a-SiO2/(Sm,Sr)O_x/a-HfO2 (Sm:Sr = 75:25 in the interlayer)
functional: ML-r²SCAN
remark: a learned potential made the glass; this method failed a lab check; the HfO2 is largely crystalline
V_th shift: -0.714 V

a-SiO2/(Li,U)O_x/a-HfO2 (Li:U = 75:25 in the interlayer)
functional: ML-r²SCAN
remark: a learned potential made the glass; this method failed a lab check; the HfO2 is largely crystalline
V_th shift: -0.778 V

a-SiO2/(Nb,V)O_x/a-HfO2 (Nb:V = 75:25 in the interlayer)
functional: ML-r²SCAN
remark: a learned potential made the glass; this method failed a lab check; the HfO2 is largely crystalline
V_th shift: -0.276 V

amorphous SiO2/HfO2 interface modified by a layer of polonium oxide
functional: ML-r²SCAN
remark: a learned potential made the glass; this method failed a lab check; the HfO2 is largely crystalline
V_th shift: -0.844 V